Values estimated by a neural network for materials that may not exist (not calculations)

V4AuC2S (P-6m2) by ML-r²SCAN => average interband contribution to Im(ε) in the 800–2500 nm range 50.7
orthorhombic Sc2SiS (#63) by ML-r²SCAN+rVV10 => average interband contribution to Im(ε) in the 800–2500 nm range 21.7
monoclinic Sn8Ga8TiSc7 (#5) by ML-r²SCAN => average interband contribution to Im(ε) in the 800–2500 nm range 50.9
tetragonal Au4Ta3Al (#123) by ML-r²SCAN => average interband contribution to Im(ε) in the 800–2500 nm range 32.6
hexagonal MgCa3 (#194) by ML-r²SCAN => average interband contribution to Im(ε) in the 800–2500 nm range 25.1
PdSnSe2 (Pbcm) by ML-r²SCAN => average interband contribution to Im(ε) in the 800–2500 nm range 17.1
orthorhombic MnRu3 (#63) by ML-r²SCAN => average interband contribution to Im(ε) in the 800–2500 nm range 72.5
trigonal Au9Cu5Ta7Y4 (#156) by ML-r²SCAN => average interband contribution to Im(ε) in the 800–2500 nm range 41.5
orthorhombic NbRhCrW (#47) by ML-r²SCAN => average interband contribution to Im(ε) in the 800–2500 nm range 48.6
monoclinic AuCuSr4O (#8) by ML-r²SCAN => average interband contribution to Im(ε) in the 800–2500 nm range 25.8
cubic Al6ReSc (#225) by ML-r²SCAN => average interband contribution to Im(ε) in the 800–2500 nm range 32.0
triclinic Bi30Ag45As2 (#2) by ML-r²SCAN+rVV10 => average interband contribution to Im(ε) in the 800–2500 nm range 55.6